# ML estimates (not first-principles results)

[ML-r2SCAN+rVV10 with HSE06 band edges] zirconium diboride (11-20)/K2PtS2 (011) contact, lattice match 2 (remark: this method failed a lab check): ΦBn = 0.61 eV
[ML-r2SCAN+rVV10 with HSE06 band edges] tantalum tetratelluride (100)/zinc-blende boron nitride (110) contact (remark: this method failed a lab check): ΦBn = 2.96 eV
[ML-r2SCAN+rVV10 with HSE06 band edges] Hf3Ge2 (111)/magnesium germanium arsenide (110) contact (remark: this method failed a lab check): ΦBn = 0.64 eV
[ML-r2SCAN+rVV10 with HSE06 band edges] hexagonal lanthanum (0001)/magnesium iodide (0001) contact (remark: this method failed a lab check): ΦBn = 0.26 eV
[ML-r2SCAN+rVV10 with HSE06 band edges] I4/mmm WSi2(101) on Pm-3m Mg3NF3(100) (remark: this method failed a lab check): ΦBn = 2.38 eV
[ML-r2SCAN+rVV10 with HSE06 band edges] terbium monotelluride (100)/boron arsenide (110) contact (remark: this method failed a lab check; 4f levels left out): ΦBn = 1.45 eV
[ML-r2SCAN+rVV10 with HSE06 band edges] Fm-3m Ag(100) on Pnma Zr3N4(100) (remark: this method failed a lab check): ΦBn = 0.26 eV
[ML-r2SCAN+rVV10 with HSE06 band edges] Fm-3m Ni(100) on Fm-3m SrSe(100) (remark: this method failed a lab check): ΦBn = 0.57 eV